Machine-learning estimates for real and hypothetical materials (not simulated directly):

La2Zr2Al5Cu2F5 (space group P4/nmm) was studied in ML-r²SCAN, where its plasma frequency equals 2.8 eV.

Sr2RhSb2 (space group C2/m) was studied in ML-r²SCAN, where its plasma frequency equals 2.6 eV.

monoclinic Al3 Hf2 Pd2 (space group C2/m) was studied in ML-r²SCAN, where its plasma frequency equals 3.7 eV.

Ti2AlCrNiSnPt2 (space group R3m) was studied in ML-r²SCAN, where its plasma frequency equals 1.8 eV.

orthorhombic Cu3 La1 Pd2 (space group Cmmm) was studied in ML-r²SCAN, where its plasma frequency equals 4.3 eV.

Within ML-r²SCAN, orthorhombic La3 P4 Pd4 (space group Immm) is found to have a plasma frequency of 2.5 eV.

Ta2Al2Cr2Mo5 (space group P42/mmc) was studied in ML-r²SCAN, where its plasma frequency equals 3.0 eV.

Mn2CoZn (space group Pm-3m) was studied in ML-r²SCAN, where its plasma frequency equals 4.2 eV.

tetragonal Fe1 Pt1 Ru2 (space group P4mm) was studied in ML-r²SCAN, where its plasma frequency equals 4.4 eV.

Within ML-r²SCAN, Ni3Zn2N (space group Cmmm) is found to have a plasma frequency of 3.7 eV.

orthorhombic La3 Zn8 (space group Immm) was studied in ML-r²SCAN, where its plasma frequency equals 3.4 eV.

Within ML-r²SCAN, PrPdSn3 (space group I4mm) is found to have a plasma frequency of 4.1 eV.

Within ML-r²SCAN, cubic Ba2 Mo1 O6 Sc1 (space group Fm-3m) is found to have a plasma frequency of 2.1 eV.

Within ML-r²SCAN, monoclinic Co1 N2 Y2 (space group P21/m) is found to have a plasma frequency of 1.5 eV.

CrGa2Si5SnMo5 (space group Cc) was studied in ML-r²SCAN, where its plasma frequency equals 2.0 eV.

Within ML-r2SCAN+U, trigonal Ag2 F9 K3 Ni1 (space group P-3m1) is found to have a plasma frequency of 1.5 eV.

Sr2NiTi3Ga4 (space group P-4m2) was studied in ML-r²SCAN, where its plasma frequency equals 1.9 eV.

hexagonal C2 Ge1 Mn4 S1 (space group P-6m2) was studied in ML-r²SCAN, where its plasma frequency equals 2.4 eV.

Within ML-r²SCAN, tetragonal Ba1 O4 Rh2 (space group P4/mmm) is found to have a plasma frequency of 2.4 eV.

Within ML-r²SCAN, orthorhombic Fe4 Ge2 Ta1 (space group Pnnm) is found to have a plasma frequency of 2.6 eV.

Within ML-r²SCAN, hexagonal B4 Gd1 Nb1 (space group P6/mmm) is found to have a plasma frequency of 4.3 eV.

rhombohedral Al1 Ru1 Sc3 Zr2 (space group R3m) was studied in ML-r²SCAN, where its plasma frequency equals 2.1 eV.

Within ML-r²SCAN, tetragonal Au1 Hf5 Sr2 (space group I4/mmm) is found to have a plasma frequency of 2.8 eV.

tetragonal Au4 Ca4 Sr3 (space group I4/mmm) was studied in an ML model of the bands' velocities (r2SCAN, with PBEsol's spin-orbit correction), where its intraband plasma energy at the r2SCAN level equals 2.9 eV.

monoclinic Ag1 Au2 Cu1 Mg2 (space group Pm) was studied in ML-r²SCAN, where its plasma frequency equals 7.1 eV.

orthorhombic Fe2 Ir1 Ni2 (space group Cmcm) was studied in ML-r²SCAN, where its plasma frequency equals 4.2 eV.

Within ML-r²SCAN, orthorhombic Mg1 Sn1 Sr1 (space group Pnma) is found to have a plasma frequency of 0.6 eV.

Within ML-r²SCAN, triclinic In3 Mg1 Pt20 (space group P-1) is found to have a plasma frequency of 3.4 eV.

Within ML-r²SCAN, NbRuPtGa (space group I-4m2) is found to have a plasma frequency of 2.3 eV.

Within ML-r²SCAN, tetragonal Al3 Ba1 Sr2 (space group P4/mmm) is found to have a plasma frequency of 4.3 eV.

trigonal Al2 V6 W1 (space group P-31m) was studied in ML-r²SCAN, where its plasma frequency equals 2.4 eV.

rhombohedral ordered YSb0.5As0.5 (space group R-3m) was studied in ML-r2SCAN+rVV10, where its plasma frequency equals 2.2 eV.